Estimates, from a fitted model

Each compound, then its ML-estimated total thermal conductivity [W/(m K)]
NbZnSe₃ = 1.62
Hg₂Cs₇I₁₁ = 0.364
Al₀.₉₁Ga₀.₀₉N = 29.5
Ga₃ErB₄O₁₂ = 4.91
AlRb₃Te₃ = 0.61
Bi₂Rb₃I₆F₃ = 0.309
Hf₂Lu₂O₇ (Fd-3m) = 1.77
Mg₁.₉Ni₀.₁As₂O₇ = 5.3